Machine-learning estimates, not calculations

| Formula | Symmetry | Case | Functional | Remark | Result |
|---|---|---|---|---|---|
| silicon | - | gold replacing a silicon atom paired with a copper atom at an interstitial site | ML-predicted HSE06 | - | defect-pair binding energy for Au_Si(-1) + Cu_i(0) → Au_Si–Cu_i(-1) 1.16 eV |
| rutile TiO2 | P42/mnm | nearest-neighbor pair of N in place of one O atom and substitutional I on the O sublattice | ML-predicted HSE06 | - | complex binding energy for total charge +6 0.22 eV |
| cubic Sc2O3 | Ia-3 | B_Sc-Ni_i pair | estimated HSE06 | - | binding energy of the +2 complex 1.37 eV |
| rutile SnO2 | P42/mnm | V_Sn defect as a nearest neighbour of substitutional C on the O site | ML-predicted HSE06 | shallow levels aren't counted | ε(+4/+3) measured down from the conduction band edge 1.67 eV |
| Hf0.5Zr0.5O2 in hafnia's polar orthorhombic form, with Hf and Zr in alternate (001) planes | - | vacancy on the zirconium site beside substitutional tellurium on the oxygen sublattice | ML-estimated HSE06 | - | pair binding energy (Te_O(+2) + v_Zr(0) → Te_O–v_Zr(+2)) 6.56 eV |
| InGaZnO4 | P2/m | complex of B in place of one Ga atom and a Zn atom occupying a Ga site, an ordered alloy | ML-HSE06 | shallow levels aren't counted | transition level below conduction band (0/-1) 2.14 eV |
| wurtzite GaN | - | complex of the C_N substitutional defect and a single Ag atom replacing Ga at nearest-neighbour separation | ML-estimated HSE06 | shallow levels aren't counted | E(+3/+2) − E_VBM 0.64 eV |
| zinc-blende GaAs | - | Br on As's site next to Te on As's site | ML-HSE06 | shallow levels aren't counted | transition level above valence band (+3/+1) 0.73 eV |
| alpha-quartz SiO2 | P3221 | I substituting for O and the O interstitial on neighbouring sites | ML-estimated HSE06 | - | energy released by the reaction I_O(+1) + O_i(+1) → I_O–O_i(+2) 1.64 eV |
| hafnon, HfSiO4 | - | beryllium in place of one silicon atom next to substitutional tungsten on the hafnium sublattice | ML-HSE06 | - | complex binding energy for total charge +1 1.18 eV |
| zinc-blende ZnTe | - | +1 state of interstitial Fe | ML-predicted r2SCAN | - | kinetic barrier to long-range diffusion 0.4 eV |
| fluorite CeO2 | - | Ga on Ce's site next to interstitial H | ML-HSE06 | - | binding energy (positive if they attract) (between neutral defects) 3.39 eV |
| GeO2 | - | -2 state of S_i, α-quartz | ML-estimated HSE06 | - | rate-limiting migration barrier 0.54 eV |
| monoclinic HfO2 | P21/c | interstitial Cr immediately neighbouring substitutional Sn on the Hf site | ML-estimated HSE06 | shallow levels aren't counted | -1/-2 charge-state transition energy above the VBM 4.49 eV |
| wurtzite ZnO | - | Nb_Zn-Te_O complex | ML-predicted HSE06 | - | binding energy when E_F lies at the valence band's top -0.54 eV |
| MgO | Fm-3m | interstitially diffusing P carrying total charge +5, rock-salt | ML-estimated r2SCAN | - | hopping barrier for long-range diffusion 3.44 eV |
| zinc-blende InP | - | Sr on In's site next to Zn on In's site | ML-estimated HSE06 | - | binding energy at E_F = the valence band's top 0.56 eV |
| α-Al2O3 | - | Ga_Al-N_O complex | estimated HSE06 | shallow levels aren't counted | transition level below conduction band (0/-1) 5.27 eV |
| garnet Y3Al5O12 | - | +2 state of interstitial Cd | estimated r2SCAN | - | migration barrier 0.62 eV |
| 2H-MoS2 | P63/mmc | C_Mo substitutional defect next to Hf occupying one Mo site | ML-predicted HSE06 | - | binding energy evaluated at the valence band's top 0.77 eV |
| TiC | Fm-3m | Pd(Ti) diffusing via V(Ti), rock-salt | ML-predicted r2SCAN | - | migration enthalpy 4.79 eV |
| 4H-SiC | P63mc | Au on Si's site next to B on C's site | ML-predicted HSE06 | - | binding energy when E_F lies at the conduction band's bottom -0.93 eV |
| c-BN | - | one S atom in place of a host N atom in the first coordination shell of Na at a site normally held by B | ML-estimated HSE06 | - | binding energy of the complex formed via Na_B(0) + S_N(+1) → Na_B–S_N(+1) 1.32 eV |
| CuAu-I ordered InGaAs2 | - | 1NN complex of Na substituting for In with Y on the In sublattice, an ordered alloy | ML-predicted HSE06 | - | binding energy with pair and constituents neutral 0.07 eV |